The following values are all machine-learning estimates of the named functional's results, rather than calculations or measurements. Some random noise has been added.

The interfacial dopant segregation energy obtained with ML-r²SCAN for S substituting for Si at the interface between IrSi and SiGe(110) (remark: an idealized interface) is -2.5 eV.
Note on the Mg(0001)/Hf-terminated SrHfO3(101) boundary decorated with 3.8 atoms of C per square nanometre (remark: this method failed a lab check: a work of adhesion's change between two substrates): work of adhesion (energy per area to part the interface into relaxed surfaces, leaving the impurity where the energy is lower) with ML-r2SCAN+rVV10 is 1.14 J m-2.
Method: ML-r2SCAN+rVV10; property: interfacial work of separation (both surfaces relaxed, impurity retained by the one that binds it more strongly); structure: Nb(110) bonded to YB-terminated YB2(11-21) with Mn impurities at 1.4e15 cm⁻² in between (remark: this method has passed no lab check, and failed one on pairs that react); value: about 4.93 J m-2.
In the case of an overlayer of W(110) on B-terminated W2B(001) with 3.2e14 O atoms per square centimetre at the buried interface (remark: this method has passed no lab check, and failed one on pairs that react), the relaxed work of adhesion from ML-r2SCAN+rVV10 is 3.5 J m-2.
In this work, the impurity-modified work of separation for Sn(100) in contact with CoSi2(110) across an interface containing O impurities at 5.9e14 cm⁻² (remark: this method has passed no lab check, and failed one on pairs that react) at the ML-r2SCAN+rVV10 level is 1.2 J m-2.
Modelling Ni at an interstitial site bound to a vacancy with two Bi on neighbouring lattice sites in diamond cubic Si (Fd-3m) with ML-HSE, one finds that the capture energy (drop in energy on adding one neutral interstitial to the neutral cluster) is 1.7 eV.
The entry for a vacancy with one Zn and one Bi on neighbouring lattice sites in α-Ge (remark: all defects neutral) records the ML-HSE total binding energy as about 3.2 eV.
Modelling the Pd–vacancy complex (Pd_i–v_Sc) in C-type Sc2O3 with ML-HSE, one finds that the binding energy (positive if they attract) (between neutral defects) is 7.7 eV.
The entry for a substitutional magnesium atom next to a substitutional magnesium atom in Si-I records the ML-HSE binding energy (positive if they attract) (between neutral defects) as about 1.41 eV.
As for the Mg-Cr pair ($\mathrm{Mg_{Ge}}$–$\mathrm{Cr_{Si}}$) in zinc-blende Si$_{0.5}$Ge$_{0.5}$ (#216, an ordered alloy), the pair binding energy (energy cost of separating the pair) for neutral pair from neutral constituents with ML-HSE comes out at about 1.2 eV.
